Surrogate-model predictions

When Ga on Al's site next to N on O's site in theta-Al2O3 [C2/m] is calculated with ML-predicted HSE06 (remark: shallow levels aren't counted), the +1/0 transition level relative to the CBM (downward) is 5.29 eV.

We ran estimated HSE06 on B replacing a Hf atom paired with a vacant O site in monoclinic HfO2 (remark: shallow levels aren't counted) and found that its +2/+1 transition level relative to the CBM (downward) is 5.06 eV.

When a complex of a La atom occupying a Ge site and P at a Ge site in alpha-quartz GeO2 [P3121] is calculated with ML-predicted HSE06 (remark: shallow levels aren't counted), the distance of the +2/+1 level below the conduction band is 4.79 eV.

When Ta on Ga's site next to interstitial H in zinc-blende GaAs is calculated with surrogate HSE06 (remark: shallow levels aren't counted), the transition level below conduction band (+1/0) is 0.37 eV.